Machine-learning estimates, not calculations

[ML-predicted hybrid DFT (HSE06)] A-type lanthana, Al_La–In_La pair: binding energy (positive if they attract) (Fermi level at the conduction band's bottom) = -0.15 eV
[ML-predicted hybrid DFT (HSE06)] 4H-silicon carbide, Cl_C–N_C pair: binding energy (positive if they attract) (Fermi level at the conduction band's bottom) = 0.82 eV
[estimated hybrid DFT (HSE06)] bixbyite indium(III) oxide in Ia-3, Mn_In–Se_O pair: binding energy (positive if they attract) (Mn_In(0) + Se_O(0) → Mn_In–Se_O(0)) = 0.45 eV
[ML-hybrid DFT (HSE06)] α-quartz SiO2 in P3221, Re on Si's site next to interstitial Cu: binding energy (positive if they attract) (Re_Si(-1) + Cu_i(-1) → Re_Si–Cu_i(-2)) = 0.57 eV